Properties predicted by machine learning for known or invented materials (not calculations)

When As_Cs in Cs2As6Te (space group #1) is calculated with ML-HSE06 hybrid DFT (remark: further charges may be stable), the E(+/0) - E_VBM is 0.34 eV.